| crystal | symmetry | functional | remark | result |
|---|---|---|---|---|
| Zr2Ge5 | Pmmn | ML-r2SCAN | - | reflectivity (550 nm) 57 % |
| gallium phosphate (GaPO4) | R-3 | ML-r2SCAN | - | average LO phonon energy 72 meV |
| Cu2Hf7O15 | P-3m1 | ML-r2SCAN | - | e⁻ polaron binding energy 179 meV |
| TiMn2Se4 | Pnma | ML-r2SCAN and HSE06 | - | infrared intensity I_IR of the strongest IR-active phonon 569 km/mol |
| Ti10HfTe2O26 | P-1 | ML-r2SCAN | - | κ_min 1.5 W/mK |
| CoBe2CuO4 | I-4 | ML-r2SCAN+U shifted to the HSE06 gap | - | direct contribution to the absorption coefficient at 589 nm 0 per μm |
| La2BiO2(101)/SeO2(100) | - | ML-r2SCAN+rVV10 with HSE06 band edges | this method failed a lab check | p-SBH 3.0 eV |
| La6Sb5P | C2/m | ML-r2SCAN+rVV10 | - | elastic anisotropy index Aᵁ 1.3 |